VNbCSb in P-6m2 was studied in ML-r²SCAN, where its interband imaginary permittivity ε″ at 1 eV equals 46.3.

BaSr2CaSi30Au2 in P422 was studied in ML-r²SCAN, where its interband imaginary permittivity ε″ at 1 eV equals 9.2.

Within ML-r²SCAN, BiAu2Ge2 in Cmcm is found to have an interband imaginary permittivity ε″ at 1 eV of 55.9.

AlGaCr in P-1 was studied in ML-r²SCAN, where its interband imaginary permittivity ε″ at 1 eV equals 30.8.

Within ML-r²SCAN, Mg8In4Sb4Pd3Au3 in Pmm2 is found to have an interband imaginary permittivity ε″ at 1 eV of 25.1.

SbRh4Zn3 in P4/mmm was studied in ML-r²SCAN, where its interband imaginary permittivity ε″ at 1 eV equals 25.6.

Within ML-r²SCAN, Pt4Hf3Si4 in Immm is found to have an interband imaginary permittivity ε″ at 1 eV of 24.8.

Within ML-r²SCAN, Cu2P in Immm is found to have an interband imaginary permittivity ε″ at 1 eV of 14.9.

Within ML-r²SCAN, AuScSr2Ba in Cmmm is found to have an interband imaginary permittivity ε″ at 1 eV of 26.0.

Within ML-r²SCAN, AlMn2Ag2S6 in C2/m is found to have an interband imaginary permittivity ε″ at 1 eV of 5.29.

Sc2Pt2GaMg3 in P3 was studied in ML-r²SCAN, where its interband imaginary permittivity ε″ at 1 eV equals 37.6.

In3Ru2 in Immm was studied in ML-r²SCAN, where its interband imaginary permittivity ε″ at 1 eV equals 23.0.

LaIrPtGa5 in Imm2 was studied in ML-r²SCAN, where its interband imaginary permittivity ε″ at 1 eV equals 35.6.

Within ML-r²SCAN, Pt6LaGeAs3 in P-6m2 is found to have an interband imaginary permittivity ε″ at 1 eV of 31.4.

Within ML-r2SCAN+rVV10, La6IrTc2Se3 in C2/m is found to have an interband imaginary permittivity ε″ at 1 eV of 13.0.

Within ML-r²SCAN, SnPtMnNi in F-43m is found to have an interband imaginary permittivity ε″ at 1 eV of 7.7.